junction between InxGa1−xAs (x = 0.6875) and AlAs1−xSbx (x = 0.5), strained to GaAs (001) / ML-HSE06 + spin-orbit coupling (remark: this method failed a lab check) / hole barrier from the first layer into the second: 0.02 eV
junction between InxGa1−xAs (x = 0.875) and In0.5Al0.5As0.875Sb0.125, strained to In0.5625Al0.4375As (001) / ML-HSE06 + spin-orbit coupling (remark: this method failed a lab check) / hole barrier from the first layer into the second: 0.17 eV
Si0.1875Ge0.75Sn0.0625/Si0.90625Ge0.09375 on Si0.75Ge0.25(001) / ML-HSE06 + spin-orbit coupling (remark: this method failed a lab check) / hole barrier from the first layer into the second: 0.82 eV
junction between In0.3125Ga0.6875As0.25Sb0.75 and InxAl1−xAs (x = 0.75), strained to In0.375Ga0.625As (001) / ML-HSE06 + spin-orbit coupling (remark: this method failed a lab check) / hole barrier from the first layer into the second: 0.87 eV
junction between Al0.3125Ga0.6875As0.25Sb0.75 and In0.375Al0.625As0.625Sb0.375, strained to CdTe (001) / ML-HSE06 + spin-orbit coupling (remark: this method failed a lab check) / hole barrier from the first layer into the second: 0.27 eV
In0.3125Ga0.6875Sb/Al0.5625Ga0.4375Sb on In0.125Al0.875Sb(001) / ML-HSE06 + spin-orbit coupling (remark: this method failed a lab check) / hole barrier from the first layer into the second: 0.26 eV
junction between AlAs1−xPx (x = 0.5625) and InxGa1−xAs (x = 0.1875), strained to Ge (110) / ML-HSE06 + spin-orbit coupling (remark: this method failed a lab check) / hole barrier from the first layer into the second: -0.88 eV
junction between AlAs1−xSbx (x = 0.5625) and HgxZn1−xSe (x = 0.375), strained to AlAs (001) / ML-HSE06 + spin-orbit coupling (remark: this method failed a lab check) / hole barrier from the first layer into the second: 0.81 eV
AlAs0.5625Sb0.4375/In0.5Ga0.5As on Zn0.625Cd0.375Se(001) / ML-HSE06 + spin-orbit coupling (remark: this method failed a lab check) / hole barrier from the first layer into the second: -0.04 eV
MgO/Mg0.375Zn0.625O on Mg0.375Zn0.625O(0001) / ML-HSE06 + spin-orbit coupling (remark: this method failed a lab check) / hole barrier from the first layer into the second: -0.48 eV
AlAs0.9375Sb0.0625/AlAs0.9375P0.0625 on GaAs(001) / ML-HSE06 + spin-orbit coupling (remark: this method failed a lab check) / hole barrier from the first layer into the second: 0.21 eV
junction between InxGa1−xAs (x = 0.375) and ZnxMg1−xS (x = 0.5625), strained to In0.25Ga0.75As (001) / ML-HSE06 + spin-orbit coupling (remark: this method failed a lab check) / hole barrier from the first layer into the second: 1.77 eV
junction between InxGa1−xAs (x = 0.5) and Al0.1875Ga0.8125As0.0625P0.9375, strained to Si0.25Ge0.75 (001) / ML-HSE06 + spin-orbit coupling (remark: this method failed a lab check) / hole barrier from the first layer into the second: 0.59 eV
junction between GaAs1−xSbx (x = 0.625) and AlAs1−xPx (x = 0.875), strained to In0.25Al0.75As (001) / ML-HSE06 + spin-orbit coupling (remark: this method failed a lab check) / hole barrier from the first layer into the second: 1.38 eV
junction between InAs1−xPx (x = 0.6875) and Hg0.0625Cd0.3125Mg0.625S, strained to GaAs (001) / ML-HSE06 + spin-orbit coupling (remark: this method failed a lab check) / hole barrier from the first layer into the second: 1.78 eV
junction between InxAl1−xN (x = 0.1875) and AlxGa1−xN (x = 0.0625), strained to In0.375Al0.625N (10−10) / ML-HSE06 + spin-orbit coupling (remark: this method failed a lab check) / hole barrier from the first layer into the second: -0.29 eV
junction between InxAl1−xAs (x = 0.9375) and In0.375Al0.625P0.125Sb0.875, strained to In0.5Al0.5As (001) / ML-HSE06 + spin-orbit coupling (remark: this method failed a lab check) / hole barrier from the first layer into the second: -0.54 eV
junction between Si1−xGex (x = 0.46875) and Si1−xGex (x = 0.1875), strained to Si0.71875Ge0.28125 (001) / ML-HSE06 + spin-orbit coupling (remark: this method failed a lab check) / hole barrier from the first layer into the second: 0.25 eV
junction between In0.25Ga0.75As0.3125Sb0.6875 and In0.125Al0.125Ga0.75As0.5Sb0.5, strained to InAs (001) / ML-HSE06 + spin-orbit coupling (remark: this method failed a lab check) / hole barrier from the first layer into the second: 0.10 eV
junction between ZnxCd1−xS (x = 0.5625) and InAs1−xPx (x = 0.5625), strained to InP (001) / ML-HSE06 + spin-orbit coupling (remark: this method failed a lab check) / hole barrier from the first layer into the second: -1.01 eV
junction between MgxZn1−xO (x = 0.0625) and InxGa1−xN (x = 0.1875), strained to AlN (0001) / ML-HSE06 + spin-orbit coupling (remark: this method failed a lab check) / hole barrier from the first layer into the second: -0.20 eV
junction between In0.8125Al0.1875As0.625P0.375 and GaAs1−xSbx (x = 0.6875), strained to InP (001) / ML-HSE06 + spin-orbit coupling (remark: this method failed a lab check) / hole barrier from the first layer into the second: -0.78 eV
junction between GaSb and AlxGa1−xSb (x = 0.4375), strained to Al0.3125Ga0.6875Sb (001) / ML-HSE06 + spin-orbit coupling (remark: this method failed a lab check) / hole barrier from the first layer into the second: 0.21 eV
junction between InxGa1−xAs (x = 0.3125) and In0.5Al0.5As0.25P0.75, strained to GaAs (001) / ML-HSE06 + spin-orbit coupling (remark: this method failed a lab check) / hole barrier from the first layer into the second: 0.69 eV